CdSe/In0.25Al0.75As0.1875Sb0.8125 on InP(110)
functional: ML-HSE06 + SOC
remark: this method failed a lab check
band offset CBM(In0.25Al0.75As0.1875Sb0.8125) − CBM(CdSe): 0.91 eV

Li2AlIn2CuTe3S3 (P-1)
functional: ML-r2SCAN+rVV10
shear modulus: 16.2 GPa

Rb2AsF5 (Cmcm), (110) surface, from the bulk band edges
functional: ML-HSE
ionization potential: 6.84 eV

BaAu3GaS4 (Pnna, #52), neutral Ba vacancy defect, Ba-rich
functional: ML-r²SCAN
defect formation energy: 7.06 eV

non-crystalline SrSiScOxNy (Sr:Si:Sc = 48:28:24, O:N = 69:31)
functional: ML-r²SCAN
remark: a learned potential made the glass
formation energy: -2.58 eV/atom

single-layer α-In2Se3 (tetrahedral In down) contacted by Pt3Sn(111)
functional: ML-r2SCAN+rVV10 with HSE06 band edges
remark: this method failed a lab check
barrier height ΦBn: 0.74 eV

amorphous Si86Ca14 oxynitride with 29% N
functional: ML-r2SCAN+rVV10
remark: a learned potential made the glass
density: 2.62 g/cc

PtRuO4 (Cmmm), (131) surface
functional: ML-RPBE
CO adsorption energy using the revised PBE functional of Hammer, Hansen and Nørskov: -1.54 eV

bilayer CoTe
functional: ML-r2SCAN+rVV10
remark: this method failed a lab check
work of adhesion: 0.368 J/m2

SmPd5Ga2 (I4/mmm)
functional: ML-r²SCAN
shear modulus: 54 GPa

Na4US5 (I4/m, #87)
functional: ML-r²SCAN
static dielectric constant κ: 13.5

Ni7PtIn16S32 (P4/mmm, #123)
functional: ML-r2SCAN+U+rVV10
estimated band gap: 0.25 eV

Co5Zn2AlB2 (P4/mbm, #127)
functional: ML-r²SCAN
formation energy: -0.19 eV/atom

SnMn8S16 (P-3m1, #164)
functional: ML-r2SCAN+rVV10
remark: without LO-TO splitting
highest-frequency Γ mode without LO–TO splitting: 354 cm⁻¹

KTmSe2 (P63, #173), Se on the K site
functional: ML-HSE
remark: further charges may be stable; 4f levels left out
(-1/0) acceptor level above the valence band: 1.18 eV

non-crystalline SiAlZrOxNy (Si:Al:Zr = 62:26:12, O:N = 75:25)
functional: ML-r2SCAN+rVV10
remark: a learned potential made the glass
density: 3.06 g/cc

CaSb2O6 (P-31m)
functional: ML-r²SCAN
high-frequency dielectric constant: 3.34

LiScBeP2 (11-20) (P3m1, #156)
functional: ML-r²SCAN
surface energy σ: 0.92 J/m2

monolayer ZrSe2 on Cu(110)
functional: ML-r2SCAN+rVV10
unrelaxed separation energy per unit area: 1.13 J/m2

Cu3Ag (Pm-3m, #221), Cu diffusion via vacancies, path: the easiest
functional: ML-r2SCAN on a learned potential's paths
Em: 0.65 eV

HfNi2Sn2 (I4/mmm, #139)
functional: ML-PBEsol + SOC
resistivity ρ at 300 K: 28.8 micro-ohm cm

non-crystalline AlLaBZrOxNy (Al:La:B:Zr = 37:31:21:11, O:N = 78:22)
functional: ML-r2SCAN+rVV10
remark: a learned potential made the glass
density: 4.54 g/cc

SrNiPdIn5 (011) (Imm2, #44)
functional: ML-r²SCAN
H adsorption energy (r2SCAN): -0.28 eV

Cs3Al3Po2O4 (P31m, #157)
functional: ML-r²SCAN
estimated band gap: 1.82 eV